tetragonal Be2Ge7S16 [I-42m, #121], (103) surface by ML-DFT-r2SCAN => surface energy 0.39 J/m2
hexagonal La2Sr29O32 [P63/mcm, #193] by ML-DFT-r2SCAN => hole mass 3.6 m_e
rhombohedral Sr2CsClO6 [R3, #146] by ML-DFT-r2SCAN => formation energy -1.58 eV/atom
HfRu3SeS6 [P21] by ML-r2SCAN+rVV10 => mean lattice thermal conductivity with one isotope of each element at 300 K by the Boltzmann equation in r2SCAN 8.7 W/(m K)
CsHf2ZrAsTe3 [R3m] by ML-DFT-r2SCAN => predicted band gap 0.00 eV
rhombohedral Cr3Al2NiS8 [R3m, #160] by ML-DFT-r2SCAN => electron effective mass 2.16 m_e
Ga13Ge2 [P-1], (01-1) surface by ML-DFT-r2SCAN => surface energy 0.48 J/m2
InGaSb (In content 50%)/Hg0.125Zn0.125Mg0.75Te on a (001) In0.25Al0.75Sb substrate by ML-HSE06+SOC (remark: this method failed a lab check) => electron barrier from the first layer into the second 0.81 eV
trigonal Pt3Ir3In4Cd4 [P-3m1, #164] by ML-DFT-r2SCAN => predicted band gap 0.00 eV
rhombohedral Ru3IrNi6Re3Th [R-3m, #166] by ML-DFT-r2SCAN => predicted band gap 0.00 eV
rhombohedral AlFe2C [R-3m, #166], (10-14) surface by ML-DFT-r2SCAN => work function 4.41 eV
monoclinic TiMnLiO4 [C2/c, #15], (001) surface, from the bulk band edges by ML-DFT-HSE06 => ionization potential 6.43 eV
film of Cu3Au(111) on Sr-terminated SrZrO3(010) by ML-r2SCAN+rVV10 with HSE06 band edges => electron barrier 2.26 eV
Y impurity in Au at T = 750 K by ML-DFT-r2SCAN => free energy of segregation to grain boundaries -0.40 eV
orthorhombic Nd3SbTe2 [Immm, #71] by ML-DFT-r2SCAN => plasma frequency 4.59 eV
trigonal PaLa2Na2Se6 [P-3m1, #164] by ML-r2SCAN+rVV10 => formation energy -1.88 eV/atom
amorphous Y0.64Si0.31Ti0.05O0.911N0.513 by ML-DFT-HSE06 (remark: a learned potential made the glass) => predicted gap with tail states 3.72 eV
Cu, dilute solid solution of silver by ML-DFT-r2SCAN => heat of solution from its element 0.61 eV
MnGa2Bi2SeS9 [Pna21] by ML-DFT-r2SCAN => electron effective mass 3.6 m_e
amorphous (ZrO2)0.907(SrO)0.062(Ta2O5)0.031 by ML-DFT-r2SCAN (remark: a learned potential made the glass) => static dielectric constant 23.1
Tb0.8In0.2O1.29N0.14 on a 4H-SiC substrate by ML-r2SCAN with hybrid band edges (remark: a learned potential made the glass; this method failed a lab check; 4f levels left out) => electron barrier -0.75 eV
triclinic NaAsTeO5 [P-1, #2] by ML-DFT-r2SCAN => electronic permittivity by r2SCAN 3.53
In0.6875Al0.3125As0.6875Sb0.3125/InP on GaSb(001) by ML-HSE06+SOC (remark: this method failed a lab check) => electron barrier from the first layer into the second -0.04 eV
orthorhombic CoSe2 [Cmmm, #65] by ML-DFT (LDA) => bulk modulus 116 GPa
rhombohedral In16Sc15PrO48 [R3, #146] by ML-DFT-HSE06 (remark: 4f levels left out) => predicted band gap 4.78 eV
rhombohedral Y3CaSr3Te8 [R-3m, #166] by ML-r2SCAN+rVV10 => plasma frequency 2.32 eV
monolayer SnS on Ru(10-10) by ML-r2SCAN+rVV10 with HSE06 band edges (remark: this method failed a lab check) => electron barrier 0.50 eV
bilayer SnPHO3 by ML-r2SCAN+rVV10 (remark: this method failed a lab check) => work of separation 0.320 J/m²
B impurity in Ir at T = 600 K by ML-DFT-r2SCAN => free energy of segregation to grain boundaries -1.67 eV
orthorhombic CuPd3Mn2 [Pmmm, #47] by ML-DFT-r2SCAN => bulk modulus 151 GPa
Ta6CrSnMo6W [I4mm], (103) surface by ML-DFT-r2SCAN => work function 4.20 eV
1L BiOCl/HfTe2 by ML-r2SCAN+rVV10 with HSE06 band edges (remark: this method failed a lab check) => electron barrier 0.19 eV